Estimated by a model fitted to DFT

[ML-r2SCAN+rVV10] P6₃/mmc Ti₃Al(0001) on R-3m Bi₂GeTe₄(0001) (remark: this method failed a lab check: work of separation): work of separation = 1.58 J/m²
[ML-r2SCAN+rVV10] Fm-3m Fe₃Al(111) on R32 Ni₃Se₂(10-11): work of separation = 2.21 J/m²
[ML-r2SCAN+rVV10] Pnma TiSi(110) on P4/nmm InBi(001): work of separation = 1.05 J/m²
[ML-r2SCAN+rVV10] R-3c Ni₃C(10-14) on Pm-3m YPd₃(110): work of separation = 3.51 J/m²
[ML-r2SCAN+rVV10] P-3m1 CaMg₂As₂(0001) on Pnma GdAlO₃(100): work of separation = 1.06 J/m²
[ML-r2SCAN+rVV10] P4/mmm FePt(001) on Pm-3n Nb₃Sn(100): work of separation = 4.39 J/m²
[ML-r2SCAN+rVV10] F-43m GaAs(111)A on P6₃mc ZnS(0001)A [4H polytype]: work of separation = 1.14 J/m²
[ML-r2SCAN+rVV10] P-1 Ca2V2O7(100) on R-3 MgPdF6(01-12): work of separation = 0.65 J/m²
[ML-r2SCAN+rVV10] P6₃/mmc V₂AlC(0001) on P6₃/mmc BaAgP(0001) (remark: this method failed a lab check: work of separation): work of separation = 0.83 J/m²
[ML-r2SCAN+rVV10] Ca(111)/Ni₂B(101) (CuAl2 type) (remark: this method has passed no lab check, and failed one on pairs that react): work of separation = 2.89 J/m²
[ML-r2SCAN+rVV10] P63/mmc YCuO2(11-20) on P-3m1 MgCl2(0001): work of separation = 0.32 J/m²
[ML-r2SCAN+rVV10] Pm-3m FeNi₃(111) on F-43m GaSb(110) (remark: this method failed a lab check: work of separation): work of separation = 2.17 J/m²
[ML-r2SCAN+rVV10] TiAl(101)/Zr-ended CaZrO₃(010) (orthorhombic perovskite type) (remark: this method failed a lab check: a work of adhesion's change between two substrates): work of separation = 1.85 J/m²
[ML-r2SCAN+rVV10] Pd(111)/LaGaO₃(010) (orthorhombic perovskite type) (remark: this method failed a lab check: a work of adhesion's change between two substrates): work of separation = 1.95 J/m²
[ML-r2SCAN+rVV10] Cmcm ScGe2(001) on P-3m1 BaMg2Sb2(10-11) (remark: this method failed a lab check: work of separation): work of separation = 0.93 J/m²
[ML-r2SCAN+rVV10] R-3m Bi(01-12) on Pm-3m ZrRh₃(110): work of separation = 2.95 J/m²